Machine-learning estimates:

When KFrGa2H8 (No. 166) is calculated with ML-DFT-r2SCAN, the electron DOS mass mde is 0.88 m0.
We ran ML-r2SCAN+rVV10 on Na3SbSe4 (No. 217) and found that its electron DOS mass mde is 0.64 m0.
We ran ML-r2SCAN+U on Ba3FeS4 (No. 167) and found that its electron DOS mass mde is 7.7 m0.
When Ho2AlCr3InO11 (No. 62) is calculated with ML-r2SCAN+U, the electron DOS mass mde is 4.9 m0.
When Cs2CoCl5 (No. 44) is calculated with ML-r2SCAN+U+rVV10, the electron DOS mass mde is 12.3 m0.
When K4GaTe3As2 (No. 58) is calculated with ML-r2SCAN+rVV10, the electron DOS mass mde is 1.46 m0.
When S12H10ClF3O3 (No. 2) is calculated with ML-r2SCAN+rVV10, the electron DOS mass mde is 5.4 m0.
We ran ML-DFT-r2SCAN on NbVO5 (Pnma) and found that its electron DOS mass mde is 1.31 m0.
We ran ML-r2SCAN+rVV10 on Ra2ZrSe4 (I4/mmm) and found that its electron DOS mass mde is 0.66 m0.
When NaC3O3N3H3Cl (No. 160) is calculated with ML-r2SCAN+rVV10, the electron DOS mass mde is 6.8 m0.
When TlAc2NpO8 (No. 10) is calculated with ML-DFT-r2SCAN, the electron DOS mass mde is 12.0 m0.
We ran ML-DFT-r2SCAN on Hg3MoO6 (Cmc21) and found that its electron DOS mass mde is 0.63 m0.